Estimates, from a fitted model

# ML-estimated in-plane lattice constant [Å]; ML-estimated highest phonon frequency [cm⁻¹]; ML-estimated polycrystalline shear modulus [GPa]
Lu4PtCl (F-43m) | 10.48 214 27.2
RhAlS₂ (F4̄3m, no. 216) | 4.897 443 45.2
Nb₂₀.₄Si₂.₇₃Ge₁.₁₇Ru₅.₇ (P4₂/mnm, no. 136) | 7.39 361 102
MgZrLi₆Cl₁₂ (I4₁/amd, no. 141) | 9.39 373 13.9
Al2CBr2 (P-3m1) | 3.604 838 23.0
Rh₃Yb₅ (P4/ncc, no. 130) | 8.18 180 20.8
SrCs4Ge3Se9 (R3) | 13.04 308 8.7
As₃Pb₅IO₁₂ (P6₃/m, no. 176) | 10.05 861 22.6
GaTmSiO₄ (P2₁3, no. 198) | 9.86 938 56
Cu₃SmSr₄O₉ (Pm3̄n, no. 223) | 4.423 601 65
Bi₂Ca₃Ge₃O₁₂ (Ia3̄d, no. 230) | 12.32 827 43.8
CsTa₀.₅Os₁.₅O₆ (Fd3̄m, no. 227) | 10.43 861 53
SnGaBaH (P3m1, no. 156) | 4.537 1009 32.5
Zn₂Tb₃As₃S₁₄ (R3̄m, no. 166) | 9.39 435 22.2
Dy₂S₁₇ (R3̄m, no. 166) | 11.84 526 10.3
Ag₁.₃₆Li₀.₆S (P4₃2₁2, no. 96) | 6.112 356 16.8
BaBi₀.₀₃B₁.₉₇O₄ (Fd3̄m, no. 227) | 12.64 1524 18.0
Y₀.₀₅Al₀.₉₅N (P6₃mc, no. 186) | 3.940 814 111
TiGeC₂ (Fm3̄m, no. 225) | 3.555 814 79
PPt₂ (Fm3̄m, no. 225) | 5.588 342 41.7
Si₃Ni₅ (I4cm, no. 108) | 6.66 423 72
LaPr₃Nb₈As₈ (I4/mmm, no. 139) | 4.336 273 56
CoSb₁.₉₃As₁.₀₇ (Im3̄, no. 204) | 8.72 294 69
In0.7728Bi0.0672Te (Fm-3m) | 12.27 162 13.5